Estimated by a model fitted to DFT

- monoclinic Nb₂Se(001)/hexagonal SrIn₂P₂(0001) interface: ML-estimated r2SCAN+rVV10 (remark: this method failed a lab check: work of separation) work of separation W_sep 1.1 J/m^2
- NaTl-type LiGa(111)/orthorhombic YSi(010) interface: ML-estimated r2SCAN+rVV10 work of separation W_sep 1.6 J/m^2
- B₂₇-TiB(101)/δ-NbN(100) interface: ML-estimated r2SCAN+rVV10 work of separation W_sep 3.41 J/m^2
- monoclinic MgWO₄(110)/tetragonal Cu₂ZnGeS₄(103) interface: ML-estimated r2SCAN+rVV10 work of separation W_sep 0.54 J/m^2
- Pnma Ir2Si(001) on I-42d CuInS2(101): ML-estimated r2SCAN+rVV10 (remark: this method failed a lab check: work of separation) work of separation W_sep 1.86 J/m^2
- B2 HoRh(100)/rock-salt NaH(100) interface: ML-estimated r2SCAN+rVV10 (remark: this method failed a lab check: work of separation) work of separation W_sep 1.93 J/m^2
- tetragonal Y₂BiO₂(101)/rhombohedral AlF₃(11-20) interface: ML-estimated r2SCAN+rVV10 (remark: this method failed a lab check: work of separation) work of separation W_sep 0.87 J/m^2
- rutile IrO₂(110)/hexagonal Sm(0001) interface: ML-estimated r2SCAN+rVV10 work of separation W_sep 5.42 J/m^2
- Ag(111)/CuAl2-type Ta₂Si(112): ML-estimated r2SCAN+rVV10 (remark: this method has passed no lab check, and failed one on pairs that react) work of separation W_sep 2.52 J/m^2
- cubic PdCu₃(111)/cubic PbTe(111) interface: ML-estimated r2SCAN+rVV10 (remark: this method failed a lab check: work of separation) work of separation W_sep 1.3 J/m^2
- α-Pt₂Si(100)/rock-salt HoS(100) interface: ML-estimated r2SCAN+rVV10 work of separation W_sep 2.05 J/m^2
- tetragonal SnO₂(101)/hexagonal ZnO(0001)B interface: ML-estimated r2SCAN+rVV10 work of separation W_sep 2.11 J/m^2
- rhombohedral Ca₂AsI(10-14)/cubic BaS(100) interface: ML-estimated r2SCAN+rVV10 work of separation W_sep 0.91 J/m^2
- hcp Tl(0001)/rhombohedral MnTiO₃(0001) interface: ML-estimated r2SCAN+rVV10 (remark: this method failed a lab check: work of separation) work of separation W_sep 0.8 J/m^2
- Ag(001)/HfO₂(001) (baddeleyite type): ML-estimated r2SCAN+rVV10 (remark: this method failed a lab check: a work of adhesion's change between two substrates) work of separation W_sep 0.83 J/m^2
- fcc Al(111)/orthorhombic Ca₃VN₃(010) interface: ML-estimated r2SCAN+rVV10 (remark: this method failed a lab check: work of separation) work of separation W_sep 1.22 J/m^2
- cubic Fe(110)/tetragonal Ba₂Nb₅O₉(001) interface: ML-estimated r2SCAN+rVV10 work of separation W_sep 2.08 J/m^2
- Fm-3m Cu(100) on I-42m Cu2HgGeS4(001): ML-estimated r2SCAN+rVV10 (remark: this method failed a lab check: work of separation) work of separation W_sep 1.32 J/m^2
- tetragonal PbF₄(001)/rock-salt MgO(100) interface: ML-estimated r2SCAN+rVV10 work of separation W_sep 1.1 J/m^2
- tetragonal Sn(100)/hexagonal Pd₂Ge(10-10) interface: ML-estimated r2SCAN+rVV10 work of separation W_sep 2.05 J/m^2
- cubic ZnSe(110)/hexagonal CuScO₂(10-10) interface: ML-estimated r2SCAN+rVV10 work of separation W_sep 0.38 J/m^2
- P-6m2 TaN(10-11) on Fm-3m SnTe(111): ML-estimated r2SCAN+rVV10 (remark: this method failed a lab check: work of separation) work of separation W_sep 2.5 J/m^2
- hexagonal TaSi₂(10-10)/cubic Li₂S(110) interface: ML-estimated r2SCAN+rVV10 (remark: this method failed a lab check: work of separation) work of separation W_sep 1.11 J/m^2
- tetragonal Hf₂Ge(211)/hexagonal Ta₂GaC(0001) interface: ML-estimated r2SCAN+rVV10 work of separation W_sep 4.51 J/m^2